Rough figures, taken from calculations and perturbed at random

At the approximate HSE06 level, a vacancy of Hf next to interstitial H in monoclinic HfO2 (remark: v_Hf(-4) may not be converged) shows a binding energy (attraction positive) for v_Hf(-4) + H_i(+1) → v_Hf–H_i(-3) of 2.56 eV. At the approximate HSE06 level, the Sn_Zn substitutional defect next to N on the O sublattice in B4 ZnO shows a stabilization energy of the pair in N_O(-1) + Sn_Zn(+2) → N_O–Sn_Zn(+1) of 1.95 eV.